Surrogate-model predictions

[ML-DFT-HSE06] alpha-Al2O3 (space group R-3c), vacancy of O next to interstitial Li (remark: shallow levels aren't counted): trap level E_t − E_v (+/0) = 6.48 eV
[ML-estimated DFT-HSE06] rhombohedral perovskite lanthanum aluminate, tin replacing aluminum paired with germanium replacing lanthanum (remark: shallow levels aren't counted): trap level E_t − E_v (2-/3-) = 5.04 eV
[ML-predicted DFT-HSE06] GaAs (gallium arsenide), vacancy on the arsenic sublattice paired with aluminum replacing gallium (remark: shallow levels aren't counted): trap level E_t − E_v (+/-) = 0.83 eV
[ML-predicted DFT-HSE06] polar orthorhombic hafnium oxide (space group Pca21), tantalum replacing hafnium paired with tin replacing hafnium (remark: shallow levels aren't counted): trap level E_t − E_v (4-/5-) = 5.55 eV
[estimated DFT-HSE06] HfZrO4 (HZO) (space group Pc), carbon in an interstitial position paired with silver replacing zirconium, chemically ordered alloy (remark: shallow levels aren't counted): trap level E_t − E_v (2+/+) = 0.92 eV
[ML-DFT-HSE06] tungstenite (tungsten disulfide) (space group P63/mmc), yttrium replacing tungsten paired with iodine replacing sulfur (remark: shallow levels aren't counted): trap level E_t − E_v (0/-) = 0.32 eV
[ML-predicted DFT-HSE06] β-gallium oxide, niobium replacing gallium paired with carbon replacing oxygen (remark: shallow levels aren't counted): trap level E_t − E_v (2+/+) = 2.57 eV
[estimated DFT-HSE06] ceria (CeO2) (space group Fm-3m), vacancy on the oxygen sublattice paired with chlorine replacing oxygen (remark: shallow levels aren't counted): trap level E_t − E_v (3+/+) = 2.88 eV
[surrogate DFT-HSE06] α-tin monoxide, cobalt in an interstitial position paired with a vacancy on the oxygen sublattice (remark: shallow levels aren't counted): trap level E_t − E_v (2+/+) = 0.54 eV
[ML-DFT-HSE06] monoclinic zirconia (space group P21/c), nickel in an interstitial position paired with hafnium replacing zirconium (remark: shallow levels aren't counted): trap level E_t − E_v (2+/+) = 2.2 eV
[estimated DFT-HSE06] alpha-calcium fluoride, selenium replacing fluorine paired with boron replacing calcium (remark: shallow levels aren't counted): trap level E_t − E_v (2+/+) = 3 eV
[ML-predicted DFT-HSE06] alpha-quartz silica (space group P3221), bromine replacing oxygen paired with beryllium replacing silicon (remark: shallow levels aren't counted): trap level E_t − E_v (2+/+) = 0.08 eV
[estimated DFT-HSE06] wurtzite beryllium oxide, tantalum replacing beryllium paired with gallium replacing beryllium (remark: shallow levels aren't counted): trap level E_t − E_v (2-/3-) = 9.16 eV
[ML-estimated DFT-HSE06] wurtzite AlN (space group P63mc), Fe on Al's site next to I on N's site (remark: shallow levels aren't counted): trap level E_t − E_v (0/-) = 4.95 eV
[surrogate DFT-HSE06] rutile (titanium dioxide), chromium in an interstitial position paired with tin replacing titanium (remark: shallow levels aren't counted): trap level E_t − E_v (+/0) = 3.08 eV
[estimated DFT-HSE06] ZnO (zinc oxide), hydrogen in an interstitial position paired with boron replacing zinc (remark: shallow levels aren't counted): trap level E_t − E_v (2+/0) = 2.52 eV